# Properties predicted by machine learning for known or invented materials

ML-r2SCAN with HSE06 band edges predicts that ZrPd3 on Ge(111) (remark: this method failed a lab check) has an electron barrier of 0.61 eV.
ML-r2SCAN with HSE06 band edges predicts that the Mo3Ge/Si(111) metal-semiconductor junction, with Ge segregation (remark: this method failed a lab check) has an electron barrier of 0.50 eV.